Surrogate-model predictions (not first-principles results).

| Formula | Method | n-type barrier height [eV] |
|---|---|---|
| Ca(111) on LaScO3(010) (orthorhombic perovskite structure) | ML-r2SCAN+rVV10 with HSE06 band edges | 1.59 |